## Ti$_{4}$AsN$_{3}$ (P6/mmm)
ML-r2SCAN results
total magnetic moment per atom: 0.000 μ_B/atom

## RuSiWO7 (C2)
ML-r2SCAN+rVV10 results
total magnetic moment per atom: 0.000 μ_B/atom